Machine-learning estimates, not calculations

* Pn-3m SiC2N4(100) on Fm-3m K2O(110): surrogate r2SCAN+rVV10 work per unit area to separate the interface into two free surfaces 1.06 J/m2
* orthorhombic Pt3Ge2(100)/orthorhombic Ni2Ge(100) interface: surrogate r2SCAN+rVV10 work per unit area to separate the interface into two free surfaces 3.07 J/m2
* P-6m2 TaN(10-10) on P-3m1 Ag2F(01-11): surrogate r2SCAN+rVV10 work per unit area to separate the interface into two free surfaces 1.24 J/m2
* Ni(111) on CaWO4(001) (scheelite structure): surrogate r2SCAN+rVV10 (remark: this method failed a lab check: a work of adhesion's change between two substrates) reversible work per unit area to separate the interface into two free surfaces 0.92 J/m2
* R3m ZrCl2(0001) on Pbam Ca2SnO4(010): surrogate r2SCAN+rVV10 work per unit area to separate the interface into two free surfaces 0.36 J/m2
* rhombohedral BaTiF6(10-10)/cubic SrO(100) interface: surrogate r2SCAN+rVV10 work per unit area to separate the interface into two free surfaces 0.44 J/m2
* orthorhombic NiB(111)/cubic NbRh3(100) interface: surrogate r2SCAN+rVV10 work per unit area to separate the interface into two free surfaces 4.5 J/m2
* Fm-3m Ir(111) on Pmn21 WTe2(001): surrogate r2SCAN+rVV10 work per unit area to separate the interface into two free surfaces 1.46 J/m2